Estimates from a network trained on simulations for materials that may not exist.

Crystal; Space group; Functional; Electrical resistivity at 300 K [μΩ cm]
cubic Dy₄Te₃Ti; Pm-3m, no. 221; ML-r2SCAN; 69
Ta2SnGeIr2Ru2; R-3m; ML-r2SCAN; 60
orthorhombic Ag₂HfRh; Cmcm, no. 63; ML-r2SCAN; 19.1
BaFeAg; Pnma; ML-r2SCAN; 93
orthorhombic Ac₃PbSe₂; Immm, no. 71; ML-r2SCAN; 29.9
Co2PtAl; Fm-3m; ML-PBEsol; 7.7
monoclinic HfNb₃Ti₂; P2₁/m, no. 11; ML-PBEsol + SOC; 105
La5Mn3As3Pd10; I4/mmm; ML-PBEsol + SOC; 69
orthorhombic NdSr₁₂; Pmmn, no. 59; ML-r2SCAN; 41.4
L12 Ir₃Pa; -; ML-r2SCAN; 9.0
hexagonal AlC₃Pt₄; P6₃/mmc, no. 194; ML-r2SCAN; 35.4
monoclinic Co₁₃Cu₂La₂₂Ni₃; Pm, no. 6; ML-r2SCAN; 178
cubic MnSi₉Ta₆V; F-43m, no. 216; ML-r2SCAN; 94
orthorhombic Ac₂NaO₅Sn₆; Amm2, no. 38; ML-PBEsol; 33.8
orthorhombic LiSr₉Ta₂Ti₉; Cmcm, no. 63; ML-r2SCAN; 115
orthorhombic Al₃Fe₂Pa₃; Cmcm, no. 63; ML-PBEsol; 140